Machine-learning estimates, not calculations

Within estimated HSE06, C on O's site next to N on O's site in monoclinic Ga2O3 is found to have a binding energy (positive if they attract) (Fermi level at mid-gap) of 2.88 eV. Within ML-HSE06, a complex of a Mn_Si substitution and interstitial chromium in silicon is found to have a binding energy of the neutral pair of 1.35 eV. Be at an interstitial site and Al substituting for Zr side by side in monoclinic ZrO2 (space group P21/c) was studied in surrogate HSE06, where its complex binding energy with E_F at the conduction band's bottom equals 0.57 eV. The O_Al-V_O complex in theta-Al2O3 (space group C2/m) was studied in ML-estimated HSE06, where its charge-neutral pair binding energy equals 3.19 eV. The 1NN complex of As on the N sublattice with one N atom in an interstitial position in wurtzite AlN was studied in surrogate HSE06, where its pair binding energy (As_N(+2) + N_i(+1) → As_N–N_i(+3)) equals 1.48 eV. A complex of a Mg atom occupying a Hf site and a Re atom occupying a Hf site in Hf0.5Zr0.5O2 in hafnia's polar orthorhombic form, with Hf and Zr in alternate (001) planes was studied in surrogate HSE06, where its binding energy (positive if they attract) (between neutral defects) equals 5.11 eV. Within estimated HSE06, a lutetium atom occupying a hafnium site paired with a Sn_Hf substitution in polar orthorhombic HfO2 is found to have a complex binding energy, Lu_Hf(-1) + Sn_Hf(0) → Lu_Hf–Sn_Hf(-1) of 0.06 eV. Ge substituting for In directly beside one Y atom in place of a host In atom in InGaZnO4 (space group P2/m) (an ordered alloy) was studied in surrogate HSE06, where its binding energy (Fermi level at the conduction band's bottom) equals 0.1 eV. As substituting for Ti adjacent to S at a site normally held by O in rutile TiO2 (space group P42/mnm) was studied in surrogate HSE06, where its binding energy (positive if they attract) (between neutral defects) equals 0.36 eV. Sc substituting for C in the first coordination shell of the Zn_Si substitutional defect in 4H-SiC was studied in estimated HSE06, where its binding energy at E_F = the conduction band's bottom equals -0.56 eV. Within ML-estimated HSE06, the V_Ga-Li_i complex in wurtzite GaN (space group P63mc) is found to have an energy lowering upon pairing, v_Ga(-3) + Li_i(+1) → v_Ga–Li_i(-2) of 3.37 eV. Within surrogate HSE06, Nb on the Mg site beside K in place of one Mg atom in rock-salt MgO is found to have a binding energy (positive if they attract) (K_Mg(-1) + Nb_Mg(+3) → K_Mg–Nb_Mg(+2)) of 1.31 eV. A nearest-neighbor pair of a strontium atom occupying a gallium site and carbon at an arsenic site in zinc-blende GaAs (space group F-43m) was studied in estimated HSE06, where its E_B (neutral) equals 0.8 eV. Within ML-HSE06, Sb replacing a Ge atom paired with interstitial Cr in rutile GeO2 is found to have an association energy for Sb_Ge(+1) + Cr_i(0) → Sb_Ge–Cr_i(+1) of 0.26 eV. Within ML-HSE06, O on S's site next to Si on Mo's site in bulk 2H-MoS2 is found to have a pair binding energy (O_S(0) + Si_Mo(0) → O_S–Si_Mo(0)) of 0.23 eV. Within estimated HSE06, the Ga_As-S_As pair in cubic BAs (space group F-43m) is found to have a fixed-charge binding energy for Ga_As(0) + S_As(+1) → Ga_As–S_As(+1) of 0.29 eV. A complex of Ge on the Si sublattice and Nb substituting for Si at nearest-neighbour separation in α-quartz SiO2 was studied in ML-predicted HSE06, where its binding energy of the complex formed via Ge_Si(0) + Nb_Si(+1) → Ge_Si–Nb_Si(+1) equals 0 eV. Within surrogate HSE06, one F atom in an interstitial position paired with an extra Zn atom between lattice sites at nearest-neighbour distance in wurtzite ZnO is found to have a binding energy for F_i(-1) + Zn_i(+2) → F_i–Zn_i(+1) of 1.45 eV. Within surrogate HSE06, S on N's site next to interstitial Mn in beta-Si3N4 (space group P63/m) is found to have a binding energy associated with S_N(+1) + Mn_i(+1) → S_N–Mn_i(+2) of -0.5 eV. One Y atom in place of a host In atom next to Cl at a site normally held by P in ZB InP was studied in ML-predicted HSE06, where its binding energy for Cl_P(+2) + Y_In(0) → Cl_P–Y_In(+2) equals 0.25 eV.